Calculated results with some random noise added

compound & symmetry & case & method & remark & result \\
\hline
baddeleyite-type HfO2 & - & (H_{i} + C_{O}) complex & approximate HSE06 & C_O–H_i(+7) may not be converged; C_O–H_i(+5) may not be converged & (7+/5+) transition level above the valence band 1.44 eV \\
wurtzite GaN & P63mc & (V_{N} + V_{Ga}) complex & approximate HSE06 & - & (+/0) donor level above the valence band 1.51 eV \\
wurtzite AlN & - & (Si_{Al} + S_{N}) complex & approximate HSE06 & - & (+/0) donor level above the valence band 4.63 eV \\
zinc-blende AlAs & F-43m & (V_{As} + V_{Al}) complex & approximate HSE06 & - & (2+/+) double donor level above the valence band -0.29 eV \\
h-BN & P63/mmc & Si on B's site next to Si on B's site & approximate HSE06 & - & (+/0) donor level above the valence band 3.45 eV \\
hexagonal La2O3 & P-3m1 & (V_{La} + Y_{La}) complex & approximate HSE06 & the host may rearrange around Y_La–v_La(-1) & (-/3-) transition level above the valence band 1.71 eV \\
monoclinic ZrO2 & P21/c & Ge on Zr's site next to interstitial F & approximate HSE06 & Ge_Zr–F_i can rearrange into a lower defect & acceptor ionization energy (0/-) 2.2 eV \\
HfZrO4 & Pc & La on Zr's site next to Y on Zr's site, an ordered alloy & approximate HSE06 & the host may rearrange around La_Zr–Y_Zr(+2); the host may rearrange around La_Zr–Y_Zr(+1) & (2+/+) double donor level above the valence band 0.24 eV \\
bixbyite In2O3 & - & (C_{O} + C_{O}) complex & approximate HSE06 & C_O–C_O(+6) may not be converged; a level of C_O–C_O may be missing & (6+/4+) transition level above the valence band -0.7 eV \\
4H-SiC & - & (Sc_{Si} + Cl_{C}) complex & approximate HSE06 & - & (2+/+) double donor level above the valence band 2.25 eV \\
cubic Sc2O3 & - & (V_{Sc} + Si_{Sc}) complex & approximate HSE06 & the host may rearrange around Si_Sc–v_Sc(+3); the host may rearrange around Si_Sc–v_Sc(+2) & (3+/2+) triple donor level above the valence band 0.7 eV \\
sapphire (Al2O3) & - & (V_{Al} + F_{O}) complex & approximate HSE06 & - & acceptor ionization energy (0/-) 1.31 eV \\
alpha-quartz SiO2 & P3221 & N on O's site & approximate HSE06 & - & acceptor ionization energy (0/-) 3.84 eV \\
monoclinic InGaZnO4 & P2/m & (V_{Zn} + V_{O}) complex, ordered mixed crystal & approximate HSE06 & - & (+/0) donor level above the valence band 0.14 eV \\
cubic C & Fd-3m & (S_{C} + Ge_{C}) complex & approximate HSE06 & - & acceptor ionization energy (0/-) 4.68 eV \\
diamond-cubic Ge & - & F_{i} & approximate HSE06 & - & (+/-) transition level above the valence band 0.35 eV \\